Estimates from a network trained on simulations for known or invented materials

| Formula | Symmetry | Case | Functional | Remark | (+/0) donor level above the valence band [eV] |
|---|---|---|---|---|---|
| CuSTeY | P2₁/c | point defect F_S | ML-HSE06 | further charges may be stable | 1.1 |
| Ba₂MgO₇Sn₂ | P-42₁m | point defect Sb_Sn | ML-HSE06 | further charges may be stable | 3.4 |
| vanadium(V) oxide | P2₁/m | point defect Mo_V | ML-r2SCAN+rVV10 with HSE06 band edges | further charges may be stable | 2.4 |
| Al₄CaS₇ | Pmn2₁ | point defect La_Ca | ML-HSE06 | further charges may be stable | 3.6 |
| ScAlO3 | Pnma | Mg on Sc's site | ML-HSE06 | further charges may be stable | 0.3 |
| Sc3In9As4S12 | Cm | Te on S's site | ML-DD-RSH-CAM | further charges may be stable | 0.2 |
| AlAsSeZn | R3m | point defect Ti_Al | ML-DD-RSH-CAM | further charges may be stable | 0.8 |
| Nb₂Se₉ | P-1 | point defect N_Se | ML-r2SCAN+rVV10 with HSE06 band edges | further charges may be stable | 0.4 |